| compound | theory | remark | n(633 nm) |
|---|---|---|---|
| a-Si0.72Ca0.17Al0.11O1.001N0.516 | ML-r²SCAN with HSE06's shift | a learned potential made the glass; this method failed a lab check | 1.723 |